Estimated by a model fitted to DFT

[estimated r2SCAN+rVV10] P63/mmc LiNbO2(0001) on R-3c CaCO3(0001): work of separation = 0.76 J/m²
[estimated r2SCAN+rVV10] hexagonal Nb4AlC3(0001)/orthorhombic Pd3B(001): work of separation = 4.06 J/m²
[estimated r2SCAN+rVV10] orthorhombic Na2PtO2(001)/orthorhombic CaTiO3(001): work of separation = 0.82 J/m²
[estimated r2SCAN+rVV10] Pbam Ti9Se2(010) on Pnma Sr3SiO(100) (remark: this method failed a lab check: work of separation): work of separation = 1.52 J/m²
[estimated r2SCAN+rVV10] tetragonal TaO2(110)/TiSi2(010) (Cmcm): work of separation = 2.25 J/m²
[estimated r2SCAN+rVV10] P63/mmc NiSb(0001) on Fm-3m Li3Sb(111) (remark: this method failed a lab check: work of separation): work of separation = 1.61 J/m²
[estimated r2SCAN+rVV10] hexagonal Ru(0001)/tetragonal Cu2S(101) (remark: this method failed a lab check: work of separation): work of separation = 2.42 J/m²
[estimated r2SCAN+rVV10] Nb(110) on CaMoO4(112) (scheelite structure) (remark: this method failed a lab check: a work of adhesion's change between two substrates): work of separation = 2.02 J/m²
[estimated r2SCAN+rVV10] hexagonal TiSe(10-10)/orthorhombic RuGa2(111) (remark: this method failed a lab check: work of separation): work of separation = 1.35 J/m²
[estimated r2SCAN+rVV10] L12 CuAu3(111)/monoclinic ScAl3N4(010) [wurtzite (11-20)] (remark: this method failed a lab check: work of separation): work of separation = 1.62 J/m²
[estimated r2SCAN+rVV10] cubic HfB12(100)/cubic BN(110) (remark: this method failed a lab check: work of separation): work of separation = 2.24 J/m²
[estimated r2SCAN+rVV10] B1 KI(110)/orthorhombic LaYO3(001): work of separation = 0.46 J/m²
[estimated r2SCAN+rVV10] orthorhombic BiInO3(110)/tetragonal Cs2HgO2(110): work of separation = 0.67 J/m²
[estimated r2SCAN+rVV10] trigonal Si3N4(10-10)/tetragonal ZnF2(100): work of separation = 3.41 J/m²
[estimated r2SCAN+rVV10] P-43m Cu3TaTe4(100) on I-42d AgGaS2(101): work of separation = 0.63 J/m²
[estimated r2SCAN+rVV10] orthorhombic Ba3P4(100)/L-Mg2NF(001): work of separation = 0.78 J/m²